Machine-learning estimates, not calculations

β-Si3N4, Fe interstitial beside Br in place of one N atom by ML-estimated HSE06 (remark: shallow levels aren't counted) => ε(+2/0) above the valence band maximum 3.09 eV
In2O3 (Ia-3), P migration by the interstitial mechanism, bixbyite, charge +3 by ML-r2SCAN => diffusion barrier 1.59 eV
diamond, complex of aluminum on the carbon site and an I_C substitution by ML-estimated HSE06 => energy gain upon Al_C(-1) + I_C(+2) → Al_C–I_C(+1) 2.96 eV
GeO2 (P42/mnm), vanadium migration by the interstitial mechanism, rutile, charge +3 by surrogate HSE06 => migration barrier 1.19 eV